Machine-learning estimates, not calculations

Crystal; Functional; Work of separation per unit area [J/m²]
rhombohedral RbLuO2(10-14) covered by cubic CdF2(111); surrogate r²SCAN+rVV10; 0.87
Im-3m Ir3Ge7(110) on P42/mnm MoO2(101); surrogate r²SCAN+rVV10; 1.61
Fd-3m HfMo2(111) on Fm-3m YB12(111); surrogate r²SCAN+rVV10; 8.05
P63/m Nb3S4(11-20) on Pnma ZrGe(010); surrogate r²SCAN+rVV10; 1.47